## Si–Mg–Al–Ti–O–N glass (18.2 at.% Si, 12 at.% Mg, 7.4 at.% Al, 3.7 at.% Ti, 42.3 at.% O and 16.4 at.% N)
an ML model of a learned potential results
ρ: 2.8 g/cc

## (001) ZnAuScCa surface in P4mm, no. 99
ML-RPBE results
E_ads(C) from RPBE: 2.7 eV

## Rb2P3(001) with a Ni3Se2(01-12) overlayer
ML-r2SCAN+rVV10 with HSE06 band edges results
remark: this method failed a lab check
barrier height Φ_Bn: 1.3 eV

## AgGaTe2(110) deposited on CaTe(100)
ML-r2SCAN+rVV10 with HSE06 band edges results
valence band lineup (AgGaTe2 measured from CaTe): 0.3 eV